These calculated values have been blurred a little, so none is exact.

For cubic argon (100) grown on tetragonal K2MgH4 (001), the conduction band offset ΔE_c (positive if lower in K2MgH4) expected from approximate r2SCAN+rVV10 with HSE06 band edges is about -1.53 eV.
The approximate hybrid DFT (HSE06) complex binding energy for neutral defects (energy cost of separating the pair) for a substitutional Sn dopant adjacent to a substitutional Zn dopant in Si is about 0.81 eV.
Question: For a vacant O site adjacent to a vacant Sc site in cubic Sc2O3 (Ia-3, cubic) (remark: the host may rearrange around v_O–v_Sc(+2)), what is the complex binding energy for Va_O^{••} + Va_Sc^{×} ⇌ (Va_O–Va_Sc)^{••} (energy cost of separating the pair) in approximate PBE0? Answer: 1.5 eV.
Approximate HSE06 with spin–orbit coupling predicts the conduction band offset ΔE_c (positive if lower in ZnSe) for a zinc selenide/Mg0.3125Cd0.6875S heterostructure, coherently strained to (001)-oriented GaAs to be about -0.60 eV.
Modelling 1L gallium selenide in contact with lead (100) with approximate r2SCAN+rVV10, one finds that the unrelaxed work of adhesion is 0.73 J/m².
In this work, the migration barrier E_m in the [0 1 0] direction for Cl_i migration in β-Ga2O3 (-1 charge state) at the approximate hybrid DFT (HSE06) level is about 0.28 eV.
Approximate DFT (r2SCAN) predicts the ΔE_seg (Si0.5Ge0.5 bulk → interface) for As_Ge or As_Si at the Si0.5Ge0.5/Si(110) interface (at a coverage of 1.19 × 10¹⁴ atoms cm⁻²) (remark: the alloy is an ordered stand-in) to be about -0.09 eV.
What does approximate DFT (r2SCAN) give for the upper limit on E_mig for 3D diffusion of Si_i migration in rhombohedral YOF (neutral) (remark: In r2SCAN a form with the displaced host atom further from the guest, or the host further rearranged, lies up to 0.4 eV below the lowest compact form; In r2SCAN the search met a form with two or more host atoms on other elements' sites, 1.7 eV under the path's top)? about 1.04 eV.
The approximate hybrid DFT (HSE06) value of the complex binding energy for Al_Mg^{•} + Ti_Mg^{•} ⇌ (Al_Mg–Ti_Mg)^{••} (energy cost of separating the pair) for Al on Mg's site next to Ti on Mg's site in MgO (Fm-3m) is about -0.36 eV.
The entry for the Ag–vacancy pair moving on the Au sublattice in Au records the approximate DFT (r2SCAN) activation energy for diffusion as about 0.96 eV.
Turning to a vacancy of O next to a vacancy of O in bixbyite In2O3 (Ia-3), the approximate DFT (r2SCAN) lowest energy found at a separation of 4.33 Å relative to the nearest-neighbor pair (charge state +4) amounts to 0.37 eV.
This section concerns As for Si in plane 1 (site 1, with 3 Ti and 3 Si as neighbours) at a contact of amorphous Ti0.50Si0.50 on Si, sample 11, whose bulk-to-site segregation energy in approximate r2SCAN (VASP, relaxed, force limit: 0.01) is -0.7 eV.
The table lists the approximate DFT (r2SCAN) highest saddle-point energy for solute jumps for the Mn–vacancy pair moving on the Au sublattice in Au as 0.83 eV.
The approximate hybrid DFT (HSE06) complex binding energy for S_N^{•} + N_i^{•} ⇌ (S_N–N_i)^{••} (energy cost of separating the pair) for S on N's site next to interstitial N in wurtzite GaN (P63mc) (remark: the host may rearrange around S_N–N_i(+2)) is about -2.1 eV.
Checked the approximate DFT (r2SCAN) ΔE_seg (bulk Ge → interface) for Te substituting for Ge at the interface between GaAs and the Ge(001) substrate (at a coverage of 1.55 × 10¹⁴ atoms cm⁻²) and got about -0.17 eV.
In approximate DFT (r2SCAN), the unrelaxed W_sep associated with a largely disordered Al3Cu/a-ZrO2 stack, interfacial oxygen 2 nm⁻² (remark: a learned potential made the glass) is 2.5 J/m².
The approximate hybrid DFT (HSE06) functional places the metastable charge-state transition level (+/0) referenced to the VBM for Cl on O's site next to Ga on Zr's site in monoclinic ZrO2 (P21/c) at 0.97 eV.
The table lists the approximate DFT (r2SCAN) energy on the substitutional site in the interior of Ge relative to the main interface site for S in place of Ge or Si at the interface of Ge on Si(001) (1.69×10¹⁴ per cm²) as about 0.10 eV.
